Predictions of a model fitted to DFT for real and hypothetical materials:

[ML-r2SCAN+rVV10 with HSE06 band edges] Pt3Sn(111) on LiTaO3(10−10) (lithium niobate structure): electron barrier = 1.96 eV
[ML-r2SCAN+rVV10 with HSE06 band edges] Os (0001)/CdF2 (111): electron barrier = 0.74 eV
[ML-r2SCAN+rVV10 with HSE06 band edges] Au(111) on NaCl(110) (rock salt structure): electron barrier = 3.57 eV
[ML-r2SCAN+rVV10 with HSE06 band edges] Mo (110)/LiF (110): electron barrier = 5.43 eV
[ML-r2SCAN+rVV10 with HSE06 band edges] Pt3Sn (111)/LaScO3 (001): electron barrier = 3.07 eV
[ML-r2SCAN+rVV10 with HSE06 band edges] Ru(0001) on CeO2(110) (fluorite structure): electron barrier = 0.83 eV
[ML-r2SCAN+rVV10 with HSE06 band edges] Nb (110)/SnO2-terminated BaSnO3 (001): electron barrier = -0.67 eV
[ML-r2SCAN+rVV10 with HSE06 band edges] Sn (100)/LaGaO3 (100): electron barrier = 1.71 eV